Properties predicted by machine learning (not simulated directly).

We ran ML-HSE06 hybrid DFT on Ac6S12U (R-3) and found that its estimated E_gap is 2.03 eV.
We ran ML-HSE06+D3 on F8GaGe2K (P-1) and found that its estimated E_gap is 5.47 eV.
When Bi2CaIn2 (R-3m) is calculated with ML-HSE06 hybrid DFT, the estimated E_gap is 0.00 eV.
When Ba3In2O9Te (Immm) is calculated with ML-HSE06 hybrid DFT, the estimated E_gap is 2.09 eV.